Within ML-r2SCAN+U, Ba2InWO6 [P21/c] is found to have a Poisson ratio of 0.31.
Within ML-r2SCAN meta-GGA, CuPt7N16 [R-3] is found to have a cohesion energy of 4.5 eV/atom.
Eu3Mg6Ta2S3Cl3O19 [P3] was studied in ML-r2SCAN meta-GGA, where its F_vib(298 K) equals 36 meV/atom.
Pt2AgIr3 [Pmc21] was studied in ML-r2SCAN meta-GGA, where its C44 equals 88 GPa.
Ta2AuZn [I4/mmm] was studied in ML-r2SCAN meta-GGA, where its ratio of bulk to shear moduli (K/G) equals 3.5.
Within ML-r2SCAN meta-GGA, TmAuHf2 [Pca21] is found to have a crystallographic density Dx of 13 g/cm^3.
BaZnSbTe4 [C2/m] was studied in ML-r2SCAN+rVV10, where its pressure derivative of the band gap equals -64 meV/GPa.
Mo5Ge [Cmmm] was studied in ML-r2SCAN meta-GGA, where its perceptual lightness L* equals 82.